Machine-learning estimates for real and hypothetical materials (not first-principles results).

Calculations on the (101) surface plane of CeO2 (I4/mmm) (from the bulk band edges) with ML-HSE06 yield a VBM depth below vacuum of 7.36 eV.